Formula	Space group	System	Method	Remark	Result
Sr2Lu3Ta3O14	P31m	Ti on Ta's site	an ML model of the study of a defect (r2SCAN, against HSE06's band edges)	further charges may be stable	defect formation energy at mid-gap under the most favorable growth conditions -0.13 eV
Cu4 Te4 Th1	I4̄2m, No. 121	V_Cu (q = 0), μ_Cu at the Cu-rich limit	ML-r2SCAN	-	formation energy -0.05 eV
TaSe₃ (tantalum triselenide)	C2/m, No. 12	(100) surface plane	ML-r2SCAN	-	work function Φ 5.25 eV
V7MnFe16N4Al4	I4/mmm	-	ML-r2SCAN	-	estimated band gap 0.00 eV
Ta3WRu	Cmcm	-	ML-r2SCAN	-	shear modulus μ 120 GPa
TiN(001) deposited on NaTaO₃(001)	-	-	ML-r2SCAN+rVV10	this method failed a lab check	interfacial cleavage energy 1.22 J/m2
Ag4CdZnGe2S8	P-42m	Ag migration by the vacancy mechanism, charge: 1, path: the easiest	ML-r2SCAN on a learned potential's paths	-	migration energy 0.57 eV
BaPtO₃ (barium platinate)	Pnma, No. 62	Al_Pt	ML-r2SCAN with HSE06 band edges	further charges may be stable	charge-state transition level (0/-) referenced to the VBM 0.90 eV
MgCr₂O₄ (magnesium chromite)	Pnma, No. 62	-	ML-r2SCAN+U and HSE06	-	electronic dielectric constant 4.45
Ba1 In1	P6₃/mmc, No. 194	(0001) surface plane	ML-RPBE	-	ΔE_OH* (RPBE) -1.54 eV
Fe7 O16 Si4 Zn1	Pmn2₁, No. 31	-	ML-r2SCAN+U	-	electron effective mass m* 0.54 m₀
TiGa₃ on top of InP(110)	-	-	ML-r2SCAN	-	interface energy per unit area 0.96 J/m2